Output of a DFT surrogate:

ML-r²SCAN run on TiZnGa (11-20) surface in P6_3/mmc, #194 finished: adsorption energy of F by r2SCAN = -1.93 eV
ML-r2SCAN+U run on NaMoSiO5 in C2/c, #15 finished: mean electron effective mass = 1.32 m_e
ML-r²SCAN run on LiAgZnSiO4 in I-4, at 300 K finished: isotopically pure lattice thermal conductivity = 3.6 W/(m K)
ML-r²SCAN run on TbSnO3Cl in C2/m, Sn and Cl on each other's sites, charge: 0 finished: energy to exchange two nearby atoms = 5.30 eV
ML-r²SCAN run on K2NaRhH6 in P2_1/c, #14 (remark: without LO-TO splitting) finished: highest zone-center phonon frequency = 1981 cm-1
ML-r2SCAN+rVV10 run on SnO2(110) (P4_2/mnm) with a KBr(110) (Fm-3m) overlayer (remark: this method failed a lab check) finished: work of separation = 0.70 J/m²
ML-r²SCAN run on CaMn4NiPd2 in Cmcm, #63 finished: formation energy = -0.32 eV/atom
ML-r2SCAN+rVV10 run on a-Se-Sb-Te-Ge (20 at.% Sb, 20 at.% Te and 19 at.% Ge, balance Se) (remark: a learned potential made the glass) finished: Young's modulus = 19.3 GPa
ML-r²SCAN run on beta-Ca, ruthenium dissolved at low concentration finished: heat of solution from its element = 0.87 eV
ML-HSE06 run on KBa2SiO4F in I4/mcm, #140 finished: predicted band gap = 6.20 eV
ML-r2SCAN with HSE06 band edges run on NaCuCO3 in P2_1/c, #14, nitrogen at the oxygen position (remark: further charges may be stable) finished: transition level above valence band (0/-1) = 1.55 eV
ML-r²SCAN run on crystalline Hf3TaN4/a-ZrO2, with 7 O/nm² at the interface (remark: a learned potential made the glass; this method failed a lab check) finished: effective work function = 3.97 eV
ML-r²SCAN run on Sr3C4Te (013) surface in Immm, #71, from the bulk band edges finished: ionization energy = 3.94 eV
ML-r²SCAN run on Zn8Ga4Cu3AgTe16 in P1, #1 finished: formation energy = -0.44 eV/atom
ML-r2SCAN+D3 run on a-Se-Sb-Si-Ge (33 at.% Sb, 10 at.% Si and 8 at.% Ge, balance Se) (remark: a learned potential made the glass) finished: formation energy = -0.16 eV/atom
ML-r2SCAN+rVV10 run on Y2Be9Te3Se9 in C2/m, #12 finished: bulk modulus = 61 GPa
ML-RPBE run on Fe4Mn5 (110) surface in I4/mmm, #139 finished: adsorption energy of O by RPBE = -1.16 eV
ML-r²SCAN run on InAlO in P3, #143 finished: predicted band gap = 0.00 eV
an ML model of the study of a defect (r2SCAN, against HSE06's band edges) run on BaDy2O4 in Cmcm, #63, calcium at the dysprosium position (remark: further charges may be stable) finished: defect's formation energy in mid-gap, under the growth that favours it = -0.02 eV
ML-HSE06 on a learned potential's paths run on CuCdGaS3 in P-4, #81, S_i migration, path: the easiest finished: migration barrier = 0.44 eV
ML-r²SCAN run on BaThGa4C2 (11-26) surface in R-3m, #166 finished: work function = 3.11 eV
ML-r²SCAN run on B3TaO7 in P-1, #2, neutral vacant oxygen site, oxygen chemical potential at its upper limit finished: formation energy = 5.91 eV
ML-r2SCAN+rVV10 run on Cu(111) contact to monolayer phosphorene finished: unrelaxed work of separation = 1.49 J/m²
ML-r2SCAN+D3 run on a-Se-Ge-S (17 at.% Ge and 15 at.% S, balance Se) (remark: a learned potential made the glass) finished: formation energy = -0.06 eV/atom